- tetragonal copper gallium telluride (103) with an orthorhombic Pd<sub>2</sub>B(101) overlayer: ML-r²SCAN+rVV10 interface dipole 0.36 eV
- Th<sub>3</sub>In<sub>3</sub>C<sub>5</sub> in #71: ML-r²SCAN highest phonon frequency 1076 cm-1
- BiHg in #164: ML-r²SCAN+rVV10 vibrational free energy (200 K) -46.0 meV/atom
- ordered In<sub>0.5</sub>Ga<sub>1.5</sub>O<sub>3</sub> in #148: ML-r²SCAN + SOC valence spin splitting 0.00 meV
- BaRhCu<sub>2</sub> in #166: ML-r²SCAN interband ε2 (5 eV) 3.87
- Fe<sub>3</sub>NiP<sub>3</sub>Pt<sub>16</sub> in #144: ML-r²SCAN Debye temperature 250 K
- Ga9Co2Cu2Pd3 in P4/mmm: ML-r²SCAN highest plasma frequency 5.94 eV
- SrZnPd2 in P21/m: ML-r²SCAN reflectance (633 nm) 52.2 %